None of the values below was calculated or measured; each is a machine-learned estimate of what the named method would yield. Some random noise has been added.

The estimated DFT-HSE06 result for the binding energy (positive if they attract) (between neutral defects) of a S–Cl defect pair (S_{i}–Cl_{i}) in zinc-blende GaSb (#216) is about 1.56 eV.
Estimated DFT-HSE06 predicts the attachment energy (one extra neutral interstitial joining a neutral cluster, positive if bound) for Ge containing Zr at an interstitial site attached to a vacancy decorated with two Te on adjacent substitutional sites to be 1.9 eV.
With exchange and correlation described by estimated DFT-HSE06, the binding energy (positive if they attract) (between neutral defects) for the nickel–tantalum complex (Ni_{i}–Ta_{i}) in diamond cubic Si (Fd-3m, #227) is about 1.4 eV.
With the estimated DFT-r2SCAN functional, the work of separation for the interface between Li(110) and TaN-ended Ta2N(-12-11) (ε-Fe2N type) containing 5.9 atoms of Zr per square nanometre (remark: not checked against measurements) works out to about 1.8 J/m².
For the binding energy of the complex (positive means attraction) for neutral pair from neutral constituents for Be on Ge's site next to interstitial Ru in zinc-blende SiGe (F-43m, an ordered alloy), the estimated DFT-HSE06 value is 1.94 eV.
Within estimated DFT-HSE06, the binding energy for neutral defects (positive = bound) for a vacancy of O next to interstitial Mo in cubic Y2O3 (Ia-3) comes to 2.0 eV.
Here the work of separation for TiAl(101) bonded to Ta2C(01-12) (anti-CdI2 type) with B impurities at 3.5e14 cm⁻² in between (remark: this method has passed no lab check, and failed one on pairs that react) is given by estimated r²SCAN+rVV10 as 4.2 J/m².
